ML-r²SCAN gives Al3Cu on amorphous ZrO2 (remark: a learned potential made the glass) a unrelaxed work of separation of 1.96 J/m².

ML-r²SCAN gives V solute in Al at 450 K a free energy of segregation to grain boundaries of -0.23 eV.

ML-r2SCAN with HSE06 band edges predicts that the Zn interstitial in orthorhombic SrMgGe in Pnma (under the most favorable growth conditions for the defect) (remark: further charges may be stable) has a formation energy with Fermi level in mid gap of 2.10 eV.

ML-r2SCAN with HSE06's shift predicts that Te72As16Sn12 glass (remark: a learned potential made the glass; this method failed a lab check) has a predicted Tauc gap of 0.40 eV.

ML-r2SCAN with HSE06's shift gives amorphous Y68Al32 oxide (remark: a learned potential made the glass; this method failed a lab check) a predicted Tauc gap of 5.48 eV.

ML-r2SCAN+rVV10 predicts that monoclinic CaHfBr6 in C2/m has a hole mass of 1.66 m_e.

ML-r2SCAN+rVV10 with HSE06 band edges gives the rhombohedral LaCuO3(10-14)/tetragonal KAgO(110) interface (remark: this method failed a lab check) an electron barrier of 1.83 eV.

ML-r2SCAN+rVV10 gives BaBi5BS10 in Cmmm a formation energy of -0.63 eV/atom.

ML-r2SCAN+D3 predicts that As43Te39Se18 glass (remark: a learned potential made the glass) has a predicted gap without tail states of 1.16 eV.

ML-HSE gives the (10-11) face of rhombohedral potassium nitrate in R-3c (from the bulk band edges) an ionization potential of 7.05 eV.

ML-r2SCAN+rVV10 with HSE06 band edges gives Y incorporated on the Cs sublattice in orthorhombic Cs2VAs2 in Ibam (under the most favorable growth conditions for the defect) (remark: further charges may be stable) a formation energy with Fermi level in mid gap of 2.03 eV.

ML-r2SCAN+rVV10 gives the (013) face of orthorhombic TiNiBi in Pmma a surface energy of 0.75 J/m2.

ML-r²SCAN predicts that a PtPb4 contact on InGaP2(110) has an interface energy of 0.59 J/m².

ML-r2SCAN+rVV10 gives a Ti(0001) coating on AlPO4(10−12) (remark: this method failed a lab check) a work of separation of 2.08 J/m².

ML-r2SCAN+rVV10 with HSE06 band edges predicts that the rhombohedral SrSn2As2(0001)/hexagonal GaN(11-20) interface (remark: this method failed a lab check) has an electron barrier of 1.10 eV.

ML-r2SCAN+rVV10 with HSE06 band edges predicts that a rhombohedral Ba3Nb2O8(0001)/palmierite-type Ba3V2O8(0001) heterostructure has a valence offset (film less substrate) of -0.11 eV.

ML-r2SCAN+rVV10 predicts that S53As34In13 glass (remark: a learned potential made the glass) has a Young's modulus of 23.9 GPa.

ML-r2SCAN, quasi-harmonic to first order predicts that hexagonal ordered Al0.875In0.125Sb in P63 has a mean linear thermal expansion at 300 K by r2SCAN of 5.3 10⁻⁶/K.

ML-r2SCAN+rVV10 with HSE06 band edges predicts that an Ir(001) coating on ZnO(11−20) has an electron barrier of 0.37 eV.

ML-r2SCAN+rVV10 gives the hexagonal Pm(0001)/hexagonal WC(10-10) interface (remark: this method failed a lab check) a work of separation of 3.94 J/m².

ML-r²SCAN predicts that tetragonal Zr4Al2S in I-42d has a plasma frequency of 1.78 eV.

ML-r²SCAN predicts that the (111) face of monoclinic ordered Mg0.5Hg0.5AlW2S6 in Cm has a surface energy of 0.69 J/m2.

ML-r2SCAN with HSE06 band edges predicts that VNi2 on Si(111) (remark: this method failed a lab check) has an electron barrier of 0.56 eV.

ML-r²SCAN predicts that rhombohedral Na4NpS5 in R3 has a mean linear thermal expansion at 300 K of 26.6 ppm/K.